This document contains no calculations or measurements, only machine-learned estimates of what each named method would give. Some random noise has been added.

The ML-estimated r2SCAN result for the impurity-modified work of separation of the Mg(0001)/Hf-ended SrHfO3(101) (orthorhombic perovskite structure) junction incorporating 9.8 atoms/nm² of S (remark: not checked against measurements) is about 1.5 J/m2.
What does ML-estimated r2SCAN give for the relaxed film-substrate work of separation of Al3Sc(111) in contact with anti-CdI2-type Ta2C(0001) across an interface containing N at 4.6 atoms per nm² (remark: not checked against measurements)? 2.9 J/m².
The ML-estimated r2SCAN number for the relaxed separation work of Cr(110) deposited over a sheet density of 1.3e15 H atoms per cm² on NbO(110) (niobium monoxide structure) (remark: not checked against measurements) is 2.6 J/m2.
Going by ML-estimated r2SCAN, the separation energy per unit area (after relaxation, impurity kept on the side that minimizes the energy) for a film of Au(001) on rutile-type SnO2(100) with Zr at 0.18 monolayer coverage at the interface (remark: not checked against measurements) should be 0.0 J/m².
With the ML-estimated r2SCAN+rVV10 functional, the relaxed interfacial work of separation for a film of Au(111) on rock salt-type TiN(001) with a sheet density of 1.3e15 F atoms per cm² at the interface (remark: this method has passed no lab check, and failed one on pairs that react) works out to 0.5 J/m².
For the work of separation (relaxed, with the impurity staying on whichever surface gives the lower energy) for TiO2(110) (rutile structure) covered first with Cr at 0.15 monolayer coverage and then with Zn(0001) (remark: this method failed a lab check: a work of adhesion's change between two substrates), the ML-estimated r2SCAN+rVV10 value is 1.1 J/m2.
The value we adopt for the ML-estimated r2SCAN work of separation of Ag(001) bonded to fluorite-type CdF2(111) with a sheet density of 9.0e14 Cl atoms per cm² in between (remark: not checked against measurements) is 0.1 J/m2.
With ML-estimated r2SCAN+rVV10, the relaxed work of separation (cost per unit area of detaching the film, with the impurity on the more favourable face) for the In(101)/tetragonal zirconia-type ZrO2(101) interface after the addition of 7.0 N atoms per square nanometre (remark: this method failed a lab check: a work of adhesion's change between two substrates) is about 0.51 J/m2.
